Machine-learning estimates, not calculations

We ran surrogate r2SCAN+rVV10 on Im-3m V(110) on Pm-3m AuZn(100) and found that its work of interfacial separation is 3.56 J/m2.
When I4̄2m NiSi₃P₄ (102) on top of R3̄c TeO₃ (011̄2) is calculated with surrogate r2SCAN+rVV10, the work of interfacial separation is 2.97 J/m2.